ML-r2SCAN+rVV10 with HSE06 band edges gives the monoclinic magnesium tungstate (110)/orthorhombic lanthanum gallate (001) heterojunction a valence band step from LaGaO3 to MgWO4 of -0.7 eV.
ML-r2SCAN+rVV10 with HSE06 band edges gives the tetragonal terbium phosphate (100)/cubic argon(100) heterojunction (remark: 4f levels left out) a valence band step from Ar to TbPO4 of 2.5 eV.
ML-r2SCAN+rVV10 with HSE06 band edges predicts that the cubic sodium telluride (110)/cubic lanthanum aluminate (110) heterojunction has a valence band step from LaAlO3 to Na2Te of 1.9 eV.
ML-r2SCAN+rVV10 with HSE06 band edges gives the hexagonal lanthanum fluoride selenide (0001)/rhombohedral indium monoselenide (0001) heterojunction a valence band step from InSe to LaSeF of 0.9 eV.
ML-r2SCAN+rVV10 with HSE06 band edges gives the cubic lanthanum nitride (100)/tetragonal zinc aluminum selenide (100) heterojunction a valence band step from ZnAl2Se4 to LaN of 2.4 eV.
ML-r2SCAN+rVV10 with HSE06 band edges gives the trigonal Cs2PtC2(10-10)/orthorhombic AgCu2PS4(010) heterojunction a valence band step from AgCu2PS4 to Cs2PtC2 of 2.4 eV.
ML-r2SCAN+rVV10 with HSE06 band edges predicts that the silica(100) (P4_12_12)/orthorhombic calcium hydride (001) heterojunction has a valence band step from CaH2 to SiO2 of -2.2 eV.
ML-r2SCAN+rVV10 with HSE06 band edges predicts that the cubic magnesium sulfide (100)/cubic magnesium stannide (110) heterojunction has a valence band step from Mg2Sn to MgS of -2.9 eV.